Surrogate-model predictions (not calculations):

NbTaO3F3 (#9) | ML-r²SCAN | imaginary part of the interband dielectric function at 5 eV: 1.51
Ag5Y (#12) | ML-r²SCAN | imaginary part of the interband dielectric function at 5 eV: 5.68
Ru8Cu5Ga2V6Al4 (#47) | ML-r²SCAN | imaginary part of the interband dielectric function at 5 eV: 9.0
Zr2GaBaN4 (#63) | ML-r²SCAN | imaginary part of the interband dielectric function at 5 eV: 6.12
IrAgCo4Ga10 (#162) | ML-r²SCAN | imaginary part of the interband dielectric function at 5 eV: 11.0
CdCSb (#156) | ML-r2SCAN+rVV10 | imaginary part of the interband dielectric function at 5 eV: 6.32
ZrTaTe6 (Pm) | ML-r²SCAN | imaginary part of the interband dielectric function at 5 eV: 10.1
Pd3Hf3Nb2 (#115) | ML-r²SCAN | imaginary part of the interband dielectric function at 5 eV: 11.2